Surrogate-model predictions

In(101)/Be(0001) by ML-predicted r2SCAN+rVV10 → work of separation 1.37 J m⁻²
CaAgAs(10-10)/Cu2MgSiS4(010) by ML-predicted r2SCAN+rVV10 → work of separation 0.89 J m⁻²
Cmcm Pd3S(111) on Fm-3m NaI(100) by ML-predicted r2SCAN+rVV10 (remark: this method failed a lab check: work of separation) → work of separation 0.77 J m⁻²
tetragonal MoO2(100)/Lu2Si2O7(010) by ML-predicted r2SCAN+rVV10 (remark: this method failed a lab check: work of separation) → work of separation 0.92 J m⁻²